Properties predicted by machine learning for materials that may not exist.

With ML-DFT (r2SCAN), we obtain for B0.59Si0.41O0.365N0.893 glass (remark: a learned potential made the glass) a static dielectric constant of 5.89.
Calculations on amorphous Al76Cu24 oxynitride with 18% N with ML-DFT (r2SCAN) (remark: a learned potential made the glass) yield a static dielectric constant of 9.8.
With ML-DFT (r2SCAN), we obtain for non-crystalline Li15.6Ta13.5Hf8.9Ti4.2O38.2N19.7 (remark: a learned potential made the glass) a static dielectric constant of 20.5.
Calculations on non-crystalline silicon zirconium boron oxide (Si0.61Zr0.27B0.12O1.94) with ML-DFT (r2SCAN) (remark: a learned potential made the glass) yield a static dielectric constant of 6.53.
Calculations on non-crystalline Y-Zr-O (cation ratio Y:Zr = 82:18) with ML-DFT (r2SCAN) (remark: a learned potential made the glass) yield a static dielectric constant of 19.5.
With ML-DFT (r2SCAN), we obtain for non-crystalline Si0.616C0.256N0.128:H (14 at.% H, density 2.369 g/cm³) (remark: a learned potential made the glass) a static dielectric constant of 11.8.
With ML-DFT (r2SCAN), we obtain for amorphous B52Ti28Al20 oxide (remark: a learned potential made the glass) a static dielectric constant of 8.3.
With ML-DFT (r2SCAN), we obtain for non-crystalline boron silicon oxide (B0.71Si0.29O1.645) (remark: a learned potential made the glass) a static dielectric constant of 3.64.
With ML-DFT (r2SCAN), we obtain for non-crystalline Si13.5Hf12.7Al10.2O55.3N8.3 (remark: a learned potential made the glass) a static dielectric constant of 10.2.
With ML-DFT (r2SCAN), we obtain for amorphous Ta64B21La15 oxide (remark: a learned potential made the glass) a static dielectric constant of 16.3.
Calculations on non-crystalline indium zinc tin tellurium oxide (In0.44Zn0.28Sn0.23Te0.05O1.5) with ML-DFT (r2SCAN) (remark: a learned potential made the glass) yield a static dielectric constant of 15.5.
With ML-DFT (r2SCAN), we obtain for non-crystalline titanium niobium tungsten oxide (Ti0.53Nb0.39W0.08O2.275) (remark: a learned potential made the glass) a static dielectric constant of 26.2.
With ML-DFT (r2SCAN), we obtain for non-crystalline Si-Te-Sb-S (29 at.% Te, 26 at.% Sb and 4 at.% S, balance Si) (remark: a learned potential made the glass) a static dielectric constant of 18.6.
With ML-DFT (r2SCAN), we obtain for non-crystalline magnesium strontium yttrium aluminum oxide (Mg0.41Sr0.32Y0.22Al0.05O1.135) (remark: a learned potential made the glass) a static dielectric constant of 13.4.
Calculations on non-crystalline tantalum hafnium magnesium oxide (Ta0.45Hf0.32Mg0.23O1.995) with ML-DFT (r2SCAN) (remark: a learned potential made the glass) yield a static dielectric constant of 17.5.
Calculations on amorphous Al37Si32B31 oxynitride with 24% N with ML-DFT (r2SCAN) (remark: a learned potential made the glass) yield a static dielectric constant of 6.08.
Calculations on non-crystalline B32.2Al13.2O27.9N26.8 with ML-DFT (r2SCAN) (remark: a learned potential made the glass) yield a static dielectric constant of 6.02.
With ML-DFT (r2SCAN), we obtain for amorphous Mo76Bi24 oxide (remark: a learned potential made the glass) a static dielectric constant of 16.7.
Calculations on amorphous Si87Ta13 oxynitride with 67% N with ML-DFT (r2SCAN) (remark: a learned potential made the glass) yield a static dielectric constant of 8.8.
With ML-DFT (r2SCAN), we obtain for non-crystalline silicon hafnium strontium oxide (Si0.46Hf0.45Sr0.09O1.91) (remark: a learned potential made the glass) a static dielectric constant of 9.7.
Calculations on amorphous Si63B29Zr8 oxide with ML-DFT (r2SCAN) (remark: a learned potential made the glass) yield a static dielectric constant of 4.30.
With ML-DFT (r2SCAN), we obtain for non-crystalline indium germanium zinc oxide (In0.44Ge0.32Zn0.24O1.54) (remark: a learned potential made the glass) a static dielectric constant of 13.0.
Calculations on non-crystalline zinc calcium tungsten gallium oxide (Zn0.33Ca0.33W0.18Ga0.16O1.44) with ML-DFT (r2SCAN) (remark: a learned potential made the glass) yield a static dielectric constant of 13.2.
With ML-DFT (r2SCAN), we obtain for non-crystalline Si21Al19.4O36.3N23.2 (remark: a learned potential made the glass) a static dielectric constant of 7.8.
With ML-DFT (r2SCAN), we obtain for non-crystalline lead titanium tellurium oxide (Pb0.6Ti0.24Te0.16O1.4) (remark: a learned potential made the glass) a static dielectric constant of 21.5.
Calculations on amorphous Sn59Zn27Mg14 oxide with ML-DFT (r2SCAN) (remark: a learned potential made the glass) yield a static dielectric constant of 14.2.
With ML-DFT (r2SCAN), we obtain for amorphous Sn47Si21Al20Lu12 oxide (remark: a learned potential made the glass) a static dielectric constant of 11.1.
Calculations on amorphous Ta49Si44B7 oxide with ML-DFT (r2SCAN) (remark: a learned potential made the glass) yield a static dielectric constant of 8.9.
Calculations on non-crystalline Al23.9Si18O30.8N27.3 with ML-DFT (r2SCAN) (remark: a learned potential made the glass) yield a static dielectric constant of 8.5.
Calculations on amorphous Al44Co39Zr17 oxide with ML-DFT (r2SCAN) (remark: a learned potential made the glass) yield a static dielectric constant of 13.1.
With ML-DFT (r2SCAN), we obtain for non-crystalline Ge-S-Se-As (22 at.% S, 20 at.% Se and 15 at.% As, balance Ge) (remark: a learned potential made the glass) a static dielectric constant of 16.5.
With ML-DFT (r2SCAN), we obtain for amorphous Zn29In29Sn29Ga13 oxide (remark: a learned potential made the glass) a static dielectric constant of 14.8.